Surrogate-model predictions for possibly hypothetical materials (not simulated directly)

| Crystal | Space group | Method | High-frequency relative permittivity |
|---|---|---|---|
| hexagonal Cu₃SnO₅ | P6₃cm | ML-hybrid DFT (HSE06) | 4.84 |
| Er2Zn2GeO7 | P-421m | ML-r²SCANh | 3.51 |
| AgNbO2F2 | Ama2 | ML-DFT (r2SCAN) | 4.10 |
| triclinic copper(II) hexafluorotitanate | P1̄ | ML-r²SCAN and HSE06 | 2.46 |